Estimates, from a fitted model

Columns: ML-estimated bandgap [electron-volts]; ML-estimated thermal conductivity κ [W/(m K)]; ML-estimated Debye temperature [K]; ML-estimated melting point [K]
Na0.9Ag0.1ZnP3O9 5.31 2.1 438 1000
H6C20N2O2F12 2.56 2.0 226 450
Na2Tm2TeO10N2 3.41 1.2 357 1100
CsY(CO3)Cl2 6.08 1.4 207 1000
BaYCuS3 2.41 1.4 286 1600
DyFeTeO6 2.17 4.9 462 1700
Cd0.75Ni0.25Se2O5 3.83 1.6 268 880
NaErSiO4 6.52 2.7 478 1800
BaYbBS4 [P2_1/m, no. 11] 2.37 1.4 251 1400
Sn0.08Ge0.92O2 [P4_2/mnm, no. 136] 4.53 34 720 1600
Mn4Ni3Se7 0.86 2.2 235 1300
Ge(SO3)2 5.79 4.8 318 640
Al4GeS4 2.36 3.2 377 1300
CsK2BO3 4.58 0.9 241 1000
Ce4Pb7S13 0.99 0.76 221 1500
CsPb2Cl1.7Br3.3 3.87 0.30 119 730
Mn2Ge4Pb2Se9S 1.38 0.72 189 980
K2In2.94Sn0.06AgSe6 1.77 0.65 164 1000
Ta0.22Hf0.78N0.5O1.5 2.89 2.7 443 2300
Bi1.7Sb0.3Te2S 0.26 0.76 172 900
Yb0.7Sm0.3O 0.19 2.1 357 2400
InScTeO6 3.97 9 505 2000
RbHg5Br11 3.07 0.31 103 560
CdGe2Au4Se6 1.10 0.51 155 890
Cs2Zn3S4 3.98 1.1 226 1400
Ca2TiS4 1.85 1.6 329 1500
Cd2GeP4Si 2.08 8 351 1200
Cr2.94Al0.06S4 1.15 2.5 373 1500
Gd24BO39 5.62 2.8 374 2400
Bi2SO6 3.32 1.5 290 1200
KBi3(ClO2)2 3.18 1.0 200 1000
GaSb2Se2BrCl4 2.23 0.65 159 560